ML-r²SCAN gives AcVO4 (space group I41/amd) an electronic permittivity by r2SCAN of 3.69. ML-r2SCAN, quasi-harmonic to first order gives CaZn3O4 (space group Pmn21) a mean linear thermal expansion at 300 K by r2SCAN of 4.7 10⁻⁶/K. ML-r²SCAN gives AlZr3C (111) (space group Pm-3m, No. 221) a work function of 4.36 eV. ML-r2SCAN+rVV10 with HSE06 band edges gives cubic SrF2(110)/hexagonal Si3N4(10-10) a valence offset (film less substrate) of -3.99 eV. ML-r2SCAN with HSE06 band edges predicts that the Zn_{Cu} defect in CdCu2GeS4 (space group Pmn21, No. 31) (remark: further charges may be stable) has a transition level above valence band (+1/0) of 1.64 eV. ML-r2SCAN+rVV10 gives an Os(0001)/Bi2O3(−101) (bismite type) stack (remark: this method failed a lab check) a work of separation of 1.33 J/m². ML-r2SCAN, quasi-harmonic to first order predicts that Dy2Eu3Si3 (space group P63/mcm, No. 193) has a mean linear thermal expansion at 300 K by r2SCAN of 11.9 10⁻⁶/K. ML-r2SCAN+rVV10 with HSE06 band edges predicts that an Ag(110) contact to monolayer SnSe2 (remark: this method failed a lab check) has an electron barrier of 0.02 eV. ML-r²SCAN predicts that the neutral V_{N} defect in GaHf3N (space group Cmcm, No. 63) (under nitrogen-rich conditions) has a formation energy of 4.69 eV. ML-r2SCAN+rVV10 gives chalcopyrite BeGeP2 (114) a surface energy of 1.37 J/m². ML-r²SCAN gives In2Co3Ta (space group Amm2, No. 38) a formation energy of 0.03 eV per atom. ML-r2SCAN+D4 gives the (110) surface of Np2CI3 (space group Pbcn) an ionization potential of 4.55 eV. ML-r2SCAN+rVV10 with HSE06 band edges predicts that monolayer SnS on As(0001) (remark: this method failed a lab check) has an electron barrier of 1.24 eV. ML-r²SCAN gives a-Co61Zr39 (remark: a learned potential made the glass) a density of 7.82 g/cm³. ML-r²SCAN predicts that IrCo on amorphous HfO2 (remark: a learned potential made the glass; this method failed a lab check) has an effective work function of 4.63 eV. ML-r2SCAN, averaged at 300 K, over all directions predicts that ScLa3O6 (space group Ia-3, No. 206) has a mean hole mass of 2.86 mₑ. ML-r²SCAN predicts that HfAg2GeO5 (space group P212121, No. 19) has an electronic permittivity of 4.47. ML-r²SCAN predicts that BiLa5Se4 (100) (space group I4/m, No. 87) has a work function of 2.52 eV. ML-HSE06 + SOC gives the Al0.125In0.875P–In0.3125Ga0.6875As0.1875Sb0.8125 heterointerface (substrate: InP(001)) (remark: this method failed a lab check) an electron barrier from the first layer into the second of 0.08 eV. ML-r²SCAN gives IrBiCa2O6 (space group P-4m2, No. 115) a formation energy of -1.88 eV per atom. ML-r²SCAN gives InNdSe (space group P4/nmm, No. 129) a resistivity at 300 K of 51 μΩ cm. an ML model of a dielectric-dependent hybrid + SOC predicts that the NaNbO3–Sr0.5Ba0.5HfO3 heterointerface (substrate: KNbO3(001)) (remark: this method failed a lab check) has an electron barrier from the first layer into the second of 2.40 eV. ML-r²SCAN predicts that Zr15Th3TmCa5 (10-10) (space group P-62m, No. 189) has an adsorption energy of F by r2SCAN of -3.11 eV. ML-r²SCAN gives NbCoB2 (space group Pnma) a plasma frequency of 2.36 eV.